crystal & method & interface energy [J/m²] \\
\hline
Y2In on SiGe(001) & ML-r2SCAN meta-GGA & -0.88 \\